SnAuYSe3 in Pnma, single Au ↔ Y site swap, charge: 0; ML-r2SCAN+rVV10; energy to exchange two nearby atoms: 1.77 eV
Ca2Ge in Pnma, Ge and Ca on each other's sites, charge: 0; ML-r2SCAN; energy to exchange two nearby atoms: 4.61 eV
As2Se in P-3m1, single As ↔ Se site swap, charge: 0; ML-r2SCAN+rVV10; energy to exchange two nearby atoms: 0.44 eV
Ni4UAs2 in P4_2/mnm, single U ↔ Ni site swap, charge: 0; ML-r2SCAN; energy to exchange two nearby atoms: 3.10 eV
Ti5Se8 in C2/m, Ti and Se on each other's sites, charge: 0; ML-r2SCAN; energy to exchange two nearby atoms: 6.27 eV
CaRe2O8 in I-4, O and Ca on each other's sites, charge: 0; ML-r2SCAN; energy to exchange two nearby atoms: 6.94 eV
SrMnC2O6 in Pbca, single Sr ↔ Mn site swap, charge: 0; ML-r2SCAN+U; energy to exchange two nearby atoms: 1.10 eV
Hf4Ti6V5 in I4/mcm, V and Ti on each other's sites, charge: 0; ML-r2SCAN; energy to exchange two nearby atoms: -0.06 eV
Ga2Pd2YTh in P-3m1, single Th ↔ Y site swap, charge: 0; ML-r2SCAN; energy to exchange two nearby atoms: 0.12 eV
TaSi2 in P6222, Ta and Si on each other's sites, charge: 0; ML-r2SCAN; energy to exchange two nearby atoms: 4.78 eV
Sc2KF7 in Cmmm, single K ↔ Sc site swap, charge: 0; ML-r2SCAN; energy to exchange two nearby atoms: 2.84 eV
ZrSrN2 in Pmmn, single Sr ↔ Zr site swap, charge: 0; ML-r2SCAN; energy to exchange two nearby atoms: 2.40 eV
Au2Pt2Pd in Pmmn, single Au ↔ Pd site swap, charge: 0; ML-r2SCAN; energy to exchange two nearby atoms: 0.03 eV
GaTi4S8 in F-43m, Ga and Ti on each other's sites, charge: 0; ML-r2SCAN; energy to exchange two nearby atoms: 1.55 eV
UIn2Cl4F2 in C2/m, single F ↔ In site swap, charge: 0; ML-r2SCAN+rVV10; energy to exchange two nearby atoms: 1.80 eV
In3TlF10 in Pmma, single In ↔ Tl site swap, charge: 0; ML-r2SCAN; energy to exchange two nearby atoms: 3.16 eV
CuGdOTe in P4/nmm, single Te ↔ Cu site swap, charge: 0; ML-r2SCAN; energy to exchange two nearby atoms: 5.19 eV
double perovskite tricalcium tungstate, single Ca ↔ W site swap, charge: 0; ML-r2SCAN; energy to exchange two nearby atoms: 4.44 eV
Ge2PtW7SO16 in P-4, single Ge ↔ W site swap, charge: 0; ML-r2SCAN+rVV10; energy to exchange two nearby atoms: 2.36 eV
W2ZnO4 in Fd-3m, single W ↔ Zn site swap, charge: 0; ML-r2SCAN+U; energy to exchange two nearby atoms: 2.84 eV
Ti9Te2 in I4_1/amd, single Te ↔ Ti site swap, charge: 0; ML-r2SCAN; energy to exchange two nearby atoms: 1.74 eV
HfNb10Si2Pt2C4 in P4/mbm, Hf and Nb on each other's sites, charge: 0; ML-r2SCAN; energy to exchange two nearby atoms: -0.14 eV
Sr4CuO5 in I4/m, Cu and Sr on each other's sites, charge: 0; ML-r2SCAN; energy to exchange two nearby atoms: 2.30 eV
PdSe2 (palladium diselenide) in R-3m, single Pd ↔ Se site swap, charge: 0; ML-r2SCAN+rVV10; energy to exchange two nearby atoms: 2.06 eV